Estimates for ideal, clean interfaces

Compound & Method & Remark & Result \\
\hline
R3m InSe(0001) on Fm-3m HfO2(111) & ML-r2SCAN+rVV10 & - & interface separation energy 0.27 J/m² \\
Fm-3m Ag(100) on Cmcm YGe(111) & ML-r2SCAN+rVV10 & - & interface separation energy 1.78 J/m² \\
Hf₃Te₂(001) deposited on cubic CdS(100) & ML-r2SCAN+rVV10 & this method failed a lab check: work of separation & interface separation energy 0.32 J/m² \\
P-3m1 Ba3MgNb2O9(01-11) on P4mm BaTiO3(100) & ML-r2SCAN+rVV10 & - & interface separation energy 2.86 J/m² \\
Ta(110) on TiC(110) & ML-r2SCAN+rVV10 & this method has passed no lab check, and failed one on pairs that react & work of interfacial separation per unit area 5.25 J/m² \\
Sr(001) on corundum-structured Al₂O₃(0001) & ML-r2SCAN+rVV10 & this method failed a lab check: a work of adhesion's change between two substrates & work of interfacial separation per unit area 1.66 J/m² \\
AuSn(101̄0) deposited on BaNb₇O₉(001) & ML-r2SCAN+rVV10 & - & interface separation energy 0.94 J/m² \\
TmAu(100) deposited on RbBr(100) & ML-r2SCAN+rVV10 & this method failed a lab check: work of separation & interface separation energy 0.54 J/m² \\
P6/mmm ScB2(10-11) on Cmce Ga(001) & ML-r2SCAN+rVV10 & - & interface separation energy 2.2 J/m² \\
tetragonal MoO₂(100) deposited on PtF₄(100) & ML-r2SCAN+rVV10 & this method failed a lab check: work of separation & interface separation energy 2.03 J/m² \\
Nb₃Te(111) deposited on Cr₂AlC(0001) & ML-r2SCAN+rVV10 & - & interface separation energy 4.04 J/m² \\
TaS₂(0001) deposited on TiSi₂(111) (Fddd) & ML-r2SCAN+rVV10 & - & interface separation energy 0.88 J/m² \\
α-W(110) deposited on Sn(110) & ML-r2SCAN+rVV10 & - & interface separation energy 3.21 J/m² \\
DyH₂(110) deposited on Zn₃Mo₂O₉(001) & ML-r2SCAN+rVV10 & this method failed a lab check: work of separation & interface separation energy 1.82 J/m² \\
P-4m2 AlGaAs2(100) [zincblende (110)] on Pm-3m RbGeI3(110) & ML-r2SCAN+rVV10 & - & interface separation energy 0.33 J/m² \\
PrHg(110) deposited on SiC₂N₄(110) & ML-r2SCAN+rVV10 & this method failed a lab check: work of separation & interface separation energy 1.07 J/m² \\
CuAl₂(211) deposited on Sc₂C(011̄1) & ML-r2SCAN+rVV10 & - & interface separation energy 2.57 J/m² \\
MnBi(101̄0) deposited on B₂O₃(011̄1) & ML-r2SCAN+rVV10 & this method failed a lab check: work of separation & interface separation energy 0.22 J/m² \\
Ag₃Sn(100) deposited on InAs(110) & ML-r2SCAN+rVV10 & this method failed a lab check: work of separation & interface separation energy 1.02 J/m² \\
AgI(110) deposited on SrTiO₃(110) & ML-r2SCAN+rVV10 & - & interface separation energy 0.41 J/m² \\
VNi₃(001) deposited on Gd₂Ti₂O₇(110) & ML-r2SCAN+rVV10 & this method failed a lab check: work of separation & interface separation energy 2 J/m² \\
Pm-3m KMgF3(100) on Pm-3m BaZrO3(100) & ML-r2SCAN+rVV10 & - & interface separation energy 0.83 J/m² \\
ZnGeN₂(010) deposited on ZnSnF₆(011̄2) & ML-r2SCAN+rVV10 & - & interface separation energy 1.13 J/m² \\
MoB(001) deposited on PrOI(001) & ML-r2SCAN+rVV10 & this method failed a lab check: work of separation & interface separation energy 0.3 J/m² \\
Ir₃Ge₇(100) deposited on TaAs₂(101̄) & ML-r2SCAN+rVV10 & - & interface separation energy 1.67 J/m² \\
Al(100) deposited on Zr₂Ni(110) & ML-r2SCAN+rVV10 & - & interface separation energy 3.24 J/m² \\
Pd₃Sn(110) deposited on LiRhO₂(101̄4) & ML-r2SCAN+rVV10 & this method failed a lab check: work of separation & interface separation energy 1.88 J/m² \\
InGaN₂(100) [wurtzite (11-20)] deposited on SrGeTeO₆(112̄0) & ML-r2SCAN+rVV10 & - & interface separation energy 1.22 J/m² \\
Bi₂Ir₂O₇(110) deposited on Ni₃S₂(011̄2) & ML-r2SCAN+rVV10 & - & interface separation energy 2.39 J/m² \\
NbRh₃(100) deposited on HfW₂(100) & ML-r2SCAN+rVV10 & - & interface separation energy 5.62 J/m² \\
Fm-3m Pd(100) on Ibam V6Si5(110) & ML-r2SCAN+rVV10 & - & interface separation energy 4.66 J/m² \\
Ni₃C(112̄3) deposited on WC(101̄0) & ML-r2SCAN+rVV10 & - & interface separation energy 4.43 J/m² \\